Properties predicted by machine learning for possibly hypothetical materials (not simulated directly).

Compound	Symmetry	System	Functional	Remark	Result
LaBi₂Mo₁₈Cl₅₄(101̄1) slab	R3̄	from the bulk band edges	ML-r2SCAN+rVV10	-	ionization energy 6.6 eV
amorphous Ta₁₆.₁La₁₀.₈Zr₃.₆Sc₂.₃O₆₇.₂	-	-	ML-r2SCAN with HSE06's shift	a learned potential made the glass; this method failed a lab check	predicted Tauc gap 5.0 eV
K/N-terminated diamond(001)	-	-	ML-r2SCAN	-	interface energy 3.0 J/m²
amorphous W₁₁.₉Ti₁₁.₆Al₇O₆₉.₅	-	-	ML-r2SCAN+rVV10	a learned potential made the glass	Young's modulus 66 GPa
2L-SbAgAs₂Se₆	-	-	ML-r2SCAN+rVV10	this method failed a lab check	work of separation 0.31 J/m²
Ca₃Ge₂Ir₂Pd₃O₁₅(130) slab	Cmcm	-	ML-RPBE	-	adsorption energy of O by RPBE 1.4 eV
Cd₂Bi₂WCl₂O₇	Amm2	-	ML-r2SCAN+D4	-	bulk modulus 69 GPa
GaAs–a-La₀.₆Mg₀.₄O₁.₃ interface	-	-	ML-r2SCAN with hybrid band edges	a learned potential made the glass; this method failed a lab check	electron barrier 1.9 eV
SrNi₂O₃	Ima2	-	ML-DD-r2SCANH with spin-orbit coupling	-	predicted band gap 2.8 eV
interface of SrZrO₃ with Ba₀.₅Ca₀.₅Zr₀.₂₅Hf₀.₇₅O₃, strained to KSbO₃ (001)	-	-	an ML model of a dielectric-dependent hybrid+SOC	this method failed a lab check	hole barrier from the first layer into the second 0.0 eV
pyrite-type SiN₂	-	Al_Si	an ML model of the study of a defect (r2SCAN, against HSE06's band edges, with one trapped carrier's self-interaction removed)	further charges may be stable	defect's formation energy in mid-gap, under the growth that favours it -1.2 eV
Mg in hcp Co at 400 K	-	-	ML-r2SCAN	-	free energy of segregation to grain boundaries -0.5 eV